# A fitted model's guesses for known or invented materials (not calculations)

Compound & Symmetry & Case & Method & Remark & Result \\
\hline
Cc Cu$_2$GeS$_3$(010) with a P6$_3$22 Ni$_3$N(0001) overlayer & - & - & ML-r2SCAN+rVV10 with HSE06 band edges & this method failed a lab check & barrier height Φ$_{Bn}$ 0.3 eV \\
Ta$_2$PdO$_7$ & Cmmm & Pd–O antisite pair, charge: 0 & ML-DFT-r2SCAN & - & site-exchange energy for two neighboring atoms 5.4 eV \\
Sb(01$\bar{1}$2)/1L ZrSe$_2$ junction & - & - & ML-r2SCAN+rVV10 & - & unrelaxed work of separation W$_{sep}$ 0.4 J/m2 \\
K2Ag2SiS4 & Fddd & Ag migration by the vacancy mechanism, charge: 1, path: the easiest & ML-r2SCAN on a learned potential's paths & - & migration energy barrier 0.7 eV \\
IrSc$_6$O$_{12}$ & R$\bar{3}$ & oxygen vacancy (V$_\text{O}$) diffusion, ion charge: -2, path: the easiest & ML-HSE06 on a learned potential's paths & - & migration energy barrier 1.0 eV \\
GaFeCaSrO$_5$ & P2$_1$2$_1$2$_1$ & - & ML-r2SCAN+U & - & G 63 GPa \\
ZnTcHf$_2$(110) surface & Fm$\bar{3}$m & - & an ML model of the study of adsorption in HSE06+D4 (starting from r2SCAN's structures) & - & H* adsorption energy ΔE$_{ads}$ (hybrid DFT, HSE06+D4) -1.3 eV \\
amorphous Hf52N48 & - & - & ML-DFT-r2SCAN & a learned potential made the glass & mass density (ρ) 12.1 g cm⁻³ \\
amorphous In14Se86 & - & - & ML-r2SCAN with HSE06's shift & a learned potential made the glass; this method failed a lab check & predicted Tauc gap 1.3 eV \\
beryllium silicon nitride(211) surface & I$\bar{4}$2d & from the bulk band edges & ML-DFT-HSE06 & - & valence band maximum below the vacuum level 7.8 eV \\
TbMo2SbO9 & C2/c & (010) surface & ML-DFT-r2SCAN & - & surface energy γ 0.4 J/m2 \\
SiS2 & I-42d & Al on Si's site & an ML model of the study of a defect (r2SCAN, against HSE06's band edges) & further charges may be stable & E$_f$(defect) at E$_F$ = (E$_V$ + E$_C$)/2 for the most favorable chemical potentials 0.0 eV \\
fcc platinum & - & dilute limit of Ge doping & ML-DFT-r2SCAN & - & solution energy relative to the elemental solute -0.7 eV \\
PtTi$_4$S$_{10}$($\bar{1}$11) surface & P$\bar{1}$ & - & ML-DFT-r2SCAN & - & valence band maximum below the vacuum level 6.1 eV \\
TiNiF$_6$ & R$\bar{3}$ & absolute temperature 300 K & ML-r2SCAN+U & - & lattice thermal conductivity κ$_{pure}$ of isotopically pure material 6 W/m·K \\
VTa$_2$As$_3$O$_{15}$ & C2/m & - & ML-r2SCAN+rVV10 & - & predicted E$_g$ 2.1 eV \\
AcNi2Sn5 & Immm & - & ML-DFT-r2SCAN & - & predicted E$_g$ 0.0 eV \\
BaSn$_{0.25}$Ti$_{0.75}$O$_3$/K$_{0.5}$Na$_{0.5}$TaO$_3$ interface on a (001) PbZr$_{0.75}$Sn$_{0.25}$O$_3$ substrate & - & - & an ML model of a dielectric-dependent hybrid with spin–orbit coupling & this method failed a lab check & VBO (BaSn$_{0.25}$Ti$_{0.75}$O$_3$ relative to K$_{0.5}$Na$_{0.5}$TaO$_3$) 0.0 eV \\
ruthenium diantimonide & Pnnm & temperature: 300 & ML-DFT-r2SCAN & - & isotopically pure average lattice thermal conductivity at 300 K (r2SCAN, BTE) 27 W/m·K \\
film of Ti$_5$Te$_4$ on AlGaN$_2$(000$\bar{1}$) & - & - & ML-r2SCAN with HSE06 band edges & this method failed a lab check & barrier height Φ$_{Bn}$ 1.6 eV \\
amorphous (Ga$_{0.74}$La$_{0.26}$)$_2$O$_3$ & - & - & an ML model of a learned potential & - & mass density (ρ) 4.8 g cm⁻³ \\
amorphous SiO2/HfO2 with an oxide layer of 50% Gd and 50% Mg & - & - & ML-DFT-r2SCAN & a learned potential made the glass; this method failed a lab check; the HfO2 is largely crystalline & change in threshold voltage -0.41 V \\
Na2MnGeCl6 & R3 & - & ML-r2SCAN+U+rVV10 & - & predicted E$_g$ 3.7 eV \\
amorphous As84Al16 oxynitride with 35% N & - & - & ML-DFT-r2SCAN & a learned potential made the glass & form. energy -1.4 eV atom⁻¹ \\
RhY & Pm$\bar{3}$m & - & ML-DFT-r2SCAN & without LO-TO splitting & highest optical phonon frequency at Γ 146 cm-1 \\
amorphous Si$_{29.7}$Ti$_7$O$_{43.7}$N$_{19.7}$ & - & - & ML-DFT-r2SCAN & a learned potential made the glass & predicted E$_g$ including tail states 2.0 eV \\
amorphous Sb-Ge-Ga (38 at.% Ge and 7 at.% Ga, balance Sb) & - & - & ML-r2SCAN+D3 & a learned potential made the glass & form. energy 0.0 eV atom⁻¹ \\
V$_2$Ba$_4$PoO$_{10}$ & I4$_1$/amd & - & ML-r2SCAN+U & - & orientation-averaged linear expansion coefficient α(300 K) 13 ×10⁻⁶ K⁻¹ \\
Co$_7$Hf$_4$Ge$_6$ & Im$\bar{3}$m & - & ML-DFT-r2SCAN & without LO-TO splitting & highest optical phonon frequency at Γ 300 cm-1 \\
Li2CoSn3O8 & R-3m & - & ML-r2SCAN+U & - & predicted E$_g$ 2.1 eV \\
MoGa$_{16}$Sb$_8$Se$_{31}$ & Cm & - & ML-HSEsol & - & predicted E$_g$ 1.0 eV \\
In$_9$Co$_3$Lu$_2$ & Cmcm & - & ML-r2SCAN, from the Fermi surface & - & direction-averaged plasma frequency 2.6 eV \\